Estimated by a model fitted to DFT

Formula	Theory	Separation work [J/m^2]
CuSe2 (101) with a Ti8C5 (01-12) overlayer	ML-estimated r2SCAN+rVV10	3.62
I4/mcm Hf2Si(101) on Cmmm Nb5B6(010)	ML-estimated r2SCAN+rVV10	4.34
Pm-3m NbIr3(100) on I4/mcm CuAl2(211)	ML-estimated r2SCAN+rVV10	5.35
Pd2Si (10-10) with a Zr (0001) overlayer	ML-estimated r2SCAN+rVV10	4.09